These calculated values have been blurred a little, so none is exact.

For the work of interfacial separation of R-3 MnTiO3(10-14) on F-43m CdSe(110), approximate r²SCAN+rVV10 yields 0.9 J/m2.
For the work of interfacial separation for the monoclinic HfO₂ (101̄)/orthorhombic SrGd₂O₄ (001) interface, the approximate r²SCAN+rVV10 value is about 1.54 J/m2.
The short answer is that the approximate r²SCAN+rVV10 work of interfacial separation for P63mc MoN(10-10) on P42/nmc ZrO2(001) (remark: this method failed a lab check: work of separation) is 2.15 J/m2.
With approximate r²SCAN+rVV10, the work of interfacial separation for the pyrite-type CuS₂ (100)/face-centered cubic Ni (100) interface is 2.58 J/m2.
Next is La(111) on TaB(111) (CrB structure), where approximate r²SCAN+rVV10 puts the work of separation (WoS) at 3.0 J/m2.
Based on approximate r²SCAN+rVV10, the work of interfacial separation for the tetragonal SnO₂ (110)/SiC (110) (F4̄3m) interface is estimated at 2.4 J/m2.
We consider Sn-terminated Zr₂SnC (0001) (211 MAX type) covered by Mg (0001), for which the approximate r²SCAN+rVV10 work of separation (WoS) is 1.38 J/m2.
What does approximate r²SCAN+rVV10 give for the work of interfacial separation of the tetragonal NbTe₄ (100)/orthorhombic V₂C (111) interface? 2.31 J/m2.
Based on approximate r²SCAN+rVV10, the work of interfacial separation for the TiSi₂ (111) (Fddd)/rhombohedral TlBiTe₂ (101̄4) interface (remark: this method failed a lab check: work of separation) is estimated at about 0.2 J/m2.
For Sn(100) on KTaO3(110) (cubic perovskite structure) (remark: this method failed a lab check: a work of adhesion's change between two substrates), approximate r²SCAN+rVV10 gives the work of separation (WoS) as about 1.3 J/m2.
Approximate r²SCAN+rVV10 predicts the work of interfacial separation for the L12 NbRh₃ (111)/hexagonal MoTe₂ (0001) interface (remark: this method failed a lab check: work of separation) to be 1.72 J/m2.
For the work of interfacial separation for the monoclinic MoO₂ (010)/rhombohedral Ni₃S₂ (101̄1) interface, the approximate r²SCAN+rVV10 value is 0.79 J/m2.
For a system consisting of the tetragonal BaTiO₃ (100)/cuprite Cu₂O (110) interface, the approximate r²SCAN+rVV10 work of interfacial separation is about 1.6 J/m2.
The work of interfacial separation that approximate r²SCAN+rVV10 assigns to the cubic LaPd₃ (100)/cubic SnTe (100) interface (remark: this method failed a lab check: work of separation) is 1.8 J/m2.
Here the work of separation (WoS) for Re(0001) on Ta-ended Ta2N(10−11) (ε-Fe2N structure) is given by approximate r²SCAN+rVV10 as 5.45 J/m2.
Applied to the tetragonal CdZnTe₂ (100) [zincblende (110)]/cubic SiGe (110) interface, approximate r²SCAN+rVV10 gives the work of interfacial separation as about 1.4 J/m2.
